The numbers that follow are not calculations or measurements: all are machine-learned estimates of what the specified method would give. Some random noise has been added.

For an interface between W$_{5}$Si$_{3}$ and Si(111) containing the C_Si substitutional defect (remark: an idealized interface), we find the ML-predicted DFT (r2SCAN) segregation energy (negative when the best interface site is more stable than a site inside the semiconductor) to be -0.81 eV.
Result for a nearest-neighbor Cr_Ge–Au_i pair in zinc blende Si0.5Ge0.5 (alloy with ordered site occupancy), ML-predicted hybrid DFT (HSE06) level, binding energy of the complex for neutral defects (energy released on pairing): 1.4 eV.
Modelling the Sc–Si complex (Sc_i–Si_O) in HfZrO4 (HZO) (Pc, an ordered alloy) with ML-predicted hybrid DFT (HSE06), one finds that the binding energy (positive if they attract) (between neutral defects) is 1.5 eV.
If you need the attachment energy (one extra neutral interstitial joining a neutral cluster, positive if bound) for the complex formed when gold at an interstitial site joins the TeV complex in diamond cubic Si (No. 227), ML-predicted hybrid DFT (HSE06) gives 4.82 eV.
